Neural-network predictions for real and hypothetical materials (not calculations).

- GeNiSc(011) (space group Pnma, #62): ML-DFT (r2SCAN) electron work function 3.4 eV